These calculated values have been blurred a little, so none is exact

compound; symmetry; case; method; result
4H-SiC; -; H interstitial next to a H interstitial; approximate HSE06 hybrid DFT; pairing energy (isolated defects minus complex) for neutral pair from neutral constituents 3.02 eV
monoclinic HfO2; P2_1/c; Sr substitutional on Hf next to an Al substitutional on Hf; approximate HSE06 hybrid DFT; pairing energy (isolated defects minus complex) for Fermi level in the middle of the gap 0.22 eV
C54 TiSi2; -; Ti-vacancy-assisted migration of Ti-site Pt; approximate r2SCAN meta-GGA; barrier to migration in the [0 1 1] direction 3.96 eV
In2O3; Ia-3; vanadium migration by the interstitial mechanism, bixbyite, charge +3, unpaired electrons: 2; approximate HSE06 hybrid DFT; E_mig for 3D diffusion 1.53 eV